Estimated by a model fitted to DFT

Calculations on Mo₂N(101) [I4₁/amd]/MgSiN₂(100) [Pna2₁] with ML-predicted r²SCAN+rVV10 (remark: this method failed a lab check: work of separation) yield a work of separation of 2.8 J/m².
With ML-predicted r²SCAN+rVV10, we obtain for Fd-3m LaRu2(100) on Pm-3n V3Sb(100) a work of separation of 4.1 J/m².